ML estimates for possibly hypothetical materials

Compound & Space group & System & Theory & Remark & Result \\
\hline
interface between crystalline Nb3TiC4 and amorphous ZrO2, interfacial oxygen 7 nm⁻² & - & - & ML-DFT (r2SCAN) & a learned potential made the glass & ideal work of separation with unrelaxed surfaces 3.11 J m⁻² \\
niobium chromium carbide Nb2Cr2C3 & No. 63 & (011)-oriented surface & ML-DFT (r2SCAN) & - & E_vac − E_F 3.91 eV \\
Ta4TiZrO8N4 & No. 4 & (100)-oriented surface & ML-DFT (r2SCAN) & - & surface energy σ 1.40 J m⁻² \\
strontium lanthanum cobalt germanide Sr5La4Co2Ge7 & No. 63 & (110)-oriented surface & ML-DFT (r2SCAN) & - & surface energy σ 0.80 J m⁻² \\
amorphous In0.65Si0.17Te0.18 & - & - & ML-r2SCAN+rVV10 & a learned potential made the glass & elastic modulus 39.8 GPa \\
Pnma Ba3GeO(010) on Pm-3m TmIn3(100) & - & - & ML-r2SCAN+rVV10 & this method failed a lab check & work of separation 1.19 J m⁻² \\
Ba2InWO6 & I4/mmm & - & ML-hybrid DFT (HSE06) & - & estimated energy gap 1.66 eV \\
SrN2P & No. 2 & - & ML-DFT (r2SCAN) & - & formation energy from the elements -0.94 eV per atom \\